Learned estimates of DFT results for real and hypothetical materials

Ca5Dy2O8 in Immm by ML-DFT-r2SCAN -> formation enthalpy -3.4 eV/atom
Al6CrO12 in No. 148 by ML-DFT-r2SCAN -> formation enthalpy -2.9 eV/atom